Machine-learning estimates, not calculations

At the ML-r2SCAN+rVV10 level, HfO₂(011) [Pbca]/ZrS₃(001) shows a work of separation per unit area of 0.41 J/m².

According to ML-r2SCAN+rVV10, TmTl(111)/HoAuSn(110) (remark: this method failed a lab check: work of separation) has a work of separation per unit area of 2.05 J/m².

According to ML-r2SCAN+rVV10, P-3m1 Ge2As2Te5(0001) on P-3m1 HfSe2(0001) has a work of separation per unit area of 0.24 J/m².

At the ML-r2SCAN+rVV10 level, PtSe₂(0001)/Cu₂HgSiS₄(010) (remark: this method failed a lab check: work of separation) shows a work of separation per unit area of 0.39 J/m².

According to ML-r2SCAN+rVV10, PdCoO₂(0001)/Sc₂O₂S(0001) (remark: this method failed a lab check: work of separation) has a work of separation per unit area of 1.95 J/m².

According to ML-r2SCAN+rVV10, Cmcm V2B3(010) on P63/mmc Ti2AlN(0001) has a work of separation per unit area of 4.67 J/m².

According to ML-r2SCAN+rVV10, Bi₂Ru₂O₇(111)/Li(110) has a work of separation per unit area of 3.22 J/m².

According to ML-r2SCAN+rVV10, Co₂FeGa(100)/PtCoO₂(0001) has a work of separation per unit area of 5.83 J/m².

At the ML-r2SCAN+rVV10 level, RuO₂(110)/CoSb₃(110) (remark: this method failed a lab check: work of separation) shows a work of separation per unit area of 1.82 J/m².

According to ML-r2SCAN+rVV10, PbF₄(001)/BaO(100) has a work of separation per unit area of 1.01 J/m².

At the ML-r2SCAN+rVV10 level, Im-3m Fe(110) on Cmcm HfTe5(021) shows a work of separation per unit area of 1.77 J/m².

According to ML-r2SCAN+rVV10, MgCN₂(011̄2)/tetragonal GeO₂(101) has a work of separation per unit area of 0.91 J/m².

At the ML-r2SCAN+rVV10 level, Cu(100)/Co₃O₄(100) (remark: this method failed a lab check: work of separation) shows a work of separation per unit area of 2.53 J/m².

According to ML-r2SCAN+rVV10, PdCoO₂(0001)/Th(100) has a work of separation per unit area of 5.53 J/m².

At the ML-r2SCAN+rVV10 level, HfRu(110)/hexagonal Co(0001) shows a work of separation per unit area of 4.24 J/m².

According to ML-r2SCAN+rVV10, AcH₂(111)/Ti₂AlC(0001) has a work of separation per unit area of 2.2 J/m².